Surrogate-model predictions

At the surrogate r2SCAN+rVV10 level, PmPo(100) (Fm-3m) on top of BaZrO3(100) (Pm-3m) (remark: this method failed a lab check: work of separation) shows a work of separation (WoS) of 0.9 J/m2.
At the surrogate r2SCAN+rVV10 level, Pm-3m NbIr3(100) on Pmc21 AlInN2(100) [wurtzite (11-20)] (remark: this method failed a lab check: work of separation) shows a work of separation (WoS) of 4.34 J/m2.